At the ML-r2SCAN+rVV10 level, Bi/Li site exchange in Bi₃Li₄ [I4̄3d] (charge: 0) shows a site-exchange energy for two neighboring atoms of 1.9 eV.
According to ML-r2SCAN meta-GGA, Hf₃N₃Y [P2₁/m] has a predicted energy gap of 0.0 eV.